glassy La0.6Mg0.4OxNy (N/(N+O) = 0.3) by ML-r2SCAN+rVV10 (remark: a learned potential made the glass) => density 5.35 g/cm³